Predictions of a model fitted to DFT for materials that may not exist:

Formula, Space group, Case, Functional, Remark, Result
"cubic CaTe(100)/rhombohedral Al2O3(01-12) junction, lattice match 2", -, -, ML-r2SCAN+rVV10 with HSE06 band edges, -, valence offset (film less substrate) 3.76 eV
amorphous Si23.9Hf7.4In2.4O66.3, -, -, ML-r2SCAN+rVV10, a learned potential made the glass, formation energy -3.03 eV/atom
K(110)/CaTiO3(100) (orthorhombic perovskite type) interface, -, -, ML-r2SCAN+rVV10, this method failed a lab check, work of separation 0.73 J/m²
Ru(0001)/Ga-terminated Ti2GaC(0001) (211 MAX type) interface, -, -, ML-r2SCAN+rVV10, this method failed a lab check, work of separation 4.38 J/m²
AgCaS3Sc, P2_1/m, Mg on the Sc site, ML-r2SCAN+rVV10 with HSE06 band edges, further charges may be stable, transition level above valence band (0/-1) 0.05 eV
Ag2SiF6, P-3m1, "Ag migration by the vacancy mechanism, charge: 2, path: the easiest", ML-r2SCAN+rVV10 on a learned potential's paths, -, migration barrier 0.17 eV
NiTe2Ti, P-3m1, (0001)-oriented surface, ML-RPBE, -, adsorption energy of Cl by RPBE -0.49 eV
BiOCl monolayer in contact with In(101), -, -, ML-r2SCAN+rVV10, -, unrelaxed work of separation 0.29 J/m²